Surrogate-model predictions

Ce(111) on delafossite-structured PdCoO2(01−12) by ML-predicted r2SCAN+rVV10 (remark: this method has passed no lab check, and failed one on pairs that react) → work of separation W_sep 3.4 J/m²
monoclinic Ga2O3(100) covered by tetragonal Sn(101) by ML-predicted r2SCAN+rVV10 (remark: this method failed a lab check: work of separation) → work of separation W_sep 0.4 J/m²
trigonal Ta2C(0001) covered by tetragonal NbGa3(112) by ML-predicted r2SCAN+rVV10 → work of separation W_sep 4.3 J/m²
Fm-3m ScSb(100) on P42/mnm RuO2(110) by ML-predicted r2SCAN+rVV10 → work of separation W_sep 2.5 J/m²
orthorhombic ZnGeN2(100) covered by cubic NdHg(111) by ML-predicted r2SCAN+rVV10 (remark: this method failed a lab check: work of separation) → work of separation W_sep 2.3 J/m²
Cmcm CaTi2O4(001) on Immm Li2PdO2(001) by ML-predicted r2SCAN+rVV10 (remark: this method failed a lab check: work of separation) → work of separation W_sep 2 J/m²
orthorhombic K2Se3(010) covered by cubic LuPd(100) by ML-predicted r2SCAN+rVV10 (remark: this method failed a lab check: work of separation) → work of separation W_sep 3.3 J/m²
hexagonal YB2(10-11) covered by cubic LaNi2(111) by ML-predicted r2SCAN+rVV10 → work of separation W_sep 2.2 J/m²
cubic LuIr2(111) covered by cubic HoTl(110) by ML-predicted r2SCAN+rVV10 → work of separation W_sep 3.5 J/m²
tetragonal NbPd3(001) covered by cubic YRh2(111) by ML-predicted r2SCAN+rVV10 → work of separation W_sep 3.9 J/m²
trigonal CaZn2P2(0001) covered by orthorhombic Cu2ZnSiS4(010) by ML-predicted r2SCAN+rVV10 → work of separation W_sep 0.6 J/m²
cubic ThTe(110) covered by cubic ZrN(100) by ML-predicted r2SCAN+rVV10 → work of separation W_sep 1.4 J/m²
P6/mmm LaGa2(10-12) on Pnma LaAsTe(101) by ML-predicted r2SCAN+rVV10 (remark: this method failed a lab check: work of separation) → work of separation W_sep 1 J/m²
Pm-3m TmMg(110) on F-43m SiC(110) by ML-predicted r2SCAN+rVV10 (remark: this method failed a lab check: work of separation) → work of separation W_sep 3.5 J/m²
rhombohedral PtCoO2(0001) covered by rhombohedral Ti5Al2C3(0001) by ML-predicted r2SCAN+rVV10 → work of separation W_sep 7 J/m²
K(110) on ζ-Fe2N-structured Mo2C(111) by ML-predicted r2SCAN+rVV10 (remark: this method has passed no lab check, and failed one on pairs that react) → work of separation W_sep 1 J/m²